# Learned estimates of DFT results for possibly hypothetical materials (not calculations)

We ran ML-r2SCAN on platinum containing dissolved strontium at 600 kelvin and found that its grain-boundary segregation free energy ΔG_seg is -1.50 eV.
When tungsten containing dissolved iodine at 600 kelvin is calculated with ML-r2SCAN, the grain-boundary segregation free energy ΔG_seg is -2.36 eV.
We ran ML-r2SCAN on platinum containing dissolved technetium at 400 kelvin and found that its grain-boundary segregation free energy ΔG_seg is 0.00 eV.
When Sn in Co at 900 K is calculated with ML-r2SCAN, the grain-boundary segregation free energy ΔG_seg is -0.63 eV.